These calculated values have been blurred a little, so none is exact

| crystal | symmetry | case | theory | result |
|---|---|---|---|---|
| beta-trisilicon tetranitride | P63/m | nearest-neighbor B_Si–Mg_Si pair | approximate HSE06 hybrid DFT | binding energy for neutral defects (> 0 is attractive) 0.99 eV |
| ordered Hf0.5Zr0.5O2 | Pc | nearest-neighbor Al_Zr–H_i pair, alloy with ordered site occupancy | approximate HSE06 hybrid DFT | transition level ε(+/0) measured down from the CBM 4.84 eV |
| polar orthorhombic hafnium dioxide | Pca21 | interstitial B diffusion, q = +3 | approximate r2SCAN meta-GGA | migration energy barrier along the [0 0 1] direction 0.36 eV |
| m-zirconium oxide | - | nearest-neighbor Ga_Zr–V_O pair | approximate HSE06 hybrid DFT | binding energy for Ga_Zr^{0} + V_O^{2+} → (Ga_Zr–V_O)^{2+} (> 0 is attractive) 1.2 eV |